Surrogate-model predictions

Within ML-estimated HSE, a pair made of Te replacing Si and the C vacancy (Te_{Si}–V_{C}) in 3C-carborundum (remark: shallow levels aren't counted) is found to have a transition level above valence band (+1/0) of 2.08 eV.
Within ML-estimated HSE, a pair made of C replacing In and Ge replacing In (C_{In}–Ge_{In}) in bixbyite diindium trioxide is found to have a binding energy (positive if they attract) (Fermi level at the host's own trapped hole's level) of 0.21 eV.
Within ML-estimated HSE, a pair made of Sr replacing B and C at an interstitial site (Sr_{B}–C_{i}) in h-boron nitride is found to have a binding energy (positive if they attract) (between neutral defects) of 2.94 eV.
A pair made of Mn replacing Hf and Sn replacing Hf (Mn_{Hf}–Sn_{Hf}) in monoclinic hafnium(IV) oxide was studied in surrogate HSE (remark: shallow levels aren't counted), where its transition level below conduction band (+1/0) equals 4.57 eV.
Interstitial Fe next to interstitial N in diamond-cubic Ge (Fd-3m) was studied in ML-predicted HSE, where its binding energy (positive if they attract) (Fe_i(+1) + N_i(0) → Fe_i–N_i(+1)) equals 1.03 eV.
A pair made of B replacing Sr and the Sr vacancy (B_{Sr}–V_{Sr}) in antiferrodistortive strontium titanium trioxide was studied in ML-predicted HSE, where its binding energy (positive if they attract) (B_Sr(-1) + v_Sr(-2) → B_Sr–v_Sr(-3)) equals 0.03 eV.
Vacancy-assisted diffusion of substitutional Fe on Si sites in diamond-cubic elemental silicon (q = +1) was studied in ML-predicted HSE, where its migration barrier equals 1.53 eV.
A pair made of Sc replacing Al and Zn replacing Al (Sc_{Al}–Zn_{Al}) in alpha-aluminum(III) oxide was studied in ML-HSE, where its binding energy (positive if they attract) (Fermi level at the valence band's top) equals 0 eV.